1. Mg₄ZnSe₅ (Cmc2₁): ML-r2SCAN electronic part of the relative permittivity at the r²SCAN level 4.6
2. Al (111)/FeSi-structured RhSi (001) interface: ML-r2SCAN+rVV10 (remark: this method failed a lab check) work of interfacial separation per unit area 2.4 J m⁻²
3. Sn₂OS (P2₁/m), at 300 K: ML-r2SCAN+rVV10 isotopically pure lattice thermal conductivity 2.9 W m-1 K-1
4. RbOH·4H₂O (P2₁/c), (111̄) face, from the bulk band edges: ML-r2SCAN+rVV10 valence band maximum below the vacuum level 6.1 eV
5. SrAl₂S₄ (Fddd), N at the S position: ML-HSE06 (remark: further charges may be stable) E(0/-) - E_VBM 1.4 eV
6. RbAg₂Te₃P₃ (C2/m): ML-HSE06 predicted E_g 1.0 eV
7. Zn₅Ni₉Ru₃Pb₃ (Cc): ML-r2SCAN predicted E_g 0.0 eV
8. RuB₂/ZnO (101̄0) contact: ML-r2SCAN with HSE06 band edges (remark: this method failed a lab check) E_c − E_F at the interface -0.2 eV